Estimates, from a fitted model

For each compound: ML-estimated atomic volume [Å³]; ML-estimated formation enthalpy [eV/atom]; ML-estimated modulus of compression [GPa]; ML-estimated Debye temperature Θ_D [kelvins]
CsCd(NO<sub>3</sub>)Cl<sub>2</sub>, 22, -1.11, 16.1, 160
Ti3Ge2Pd4, 15.3, -0.68, 162, 305
CaCoNiO<sub>3</sub>, 11.4, -1.94, 118, 441
LiGaAsH<sub>9</sub>C<sub>2</sub>, 11.1, -0.14, 11.4, 266
CaV<sub>0.24</sub>W<sub>0.76</sub>O<sub>3</sub>, 11.9, -2.75, 156, 449
PH10C4I3O2, 15.2, -0.31, 9.3, 177
NiH<sub>8</sub>Br<sub>2</sub>S<sub>4</sub>, 15.2, -0.35, 14.6, 219
Zr6RhSe2, 20, -0.94, 121, 297
Te6Ge7S20, 25, -0.24, 20.5, 207
ordered CsTe<sub>0.5</sub>Se<sub>1.5</sub>, 39, -0.84, 12.2, 120
ClMnSe<sub>2</sub>Bi, 25, -0.75, 39.3, 183
Tl<sub>4</sub>B<sub>9</sub>S<sub>9</sub>, 18.3, -0.40, 34.5, 228
TlInO3, 13.4, -1.36, 167, 330
SrBi<sub>2</sub>F<sub>8</sub>, 14.5, -2.86, 62, 275
Er2Si2Te7 (P41), 31, -0.78, 29.8, 172
KAlP<sub>3.8</sub>V<sub>0.2</sub>O<sub>12</sub>, 13.6, -2.62, 37.9, 467